Machine-learning estimates, not calculations

At the ML-r2SCAN+rVV10 level, I-42d AgGaTe2 (110) on a Fm-3m PbSe (110) substrate shows a work of separation W_sep of 0.72 J m⁻². At the ML-r2SCAN+rVV10 level, F-43m ZnS (110) on a P2_1/c LaTaO4 (001) substrate shows a work of separation W_sep of 0.89 J m⁻². At the ML-r2SCAN+rVV10 level, R-3 MgPdF6 (01-12) on a Fm-3m KI (110) substrate shows a work of separation W_sep of 0.47 J m⁻². At the ML-r2SCAN+rVV10 level, R-3c IrF3 (10-11) on a Fm-3m RbBr (100) substrate shows a work of separation W_sep of 0.6 J m⁻². At the ML-r2SCAN+rVV10 level, P-3m1 ZrTe2 (0001) on a Pnma GdAlO3 (110) substrate (remark: this method failed a lab check: work of separation) shows a work of separation W_sep of 0.31 J m⁻². According to ML-r2SCAN+rVV10, F-43m GaAs(110) on P-4m2 InGaP2(112) [zincblende (110)] has a work of separation W_sep of 1.77 J m⁻². At the ML-r2SCAN+rVV10 level, Fm-3m TiN (100) on a Fm-3m K2Se (110) substrate (remark: this method failed a lab check: work of separation) shows a work of separation W_sep of 0.5 J m⁻². At the ML-r2SCAN+rVV10 level, F-43m ScPtSb (110) on a Fddd RuAl2 (111) substrate shows a work of separation W_sep of 2.06 J m⁻².